# Values estimated by a neural network for real and hypothetical materials

## NbRu(101) (P4/mmm)/RbNdO₂(0001) (R3̄m) stack
ML-r2SCAN+rVV10 results
remark: this method failed a lab check
work per unit area to separate the interface into two free surfaces: 0.39 J/m²

## MgO(100) (Fm3̄m)/GeF₂(101) (P2₁2₁2₁) stack
ML-r2SCAN+rVV10 results
remark: this method failed a lab check
work per unit area to separate the interface into two free surfaces: 0.63 J/m²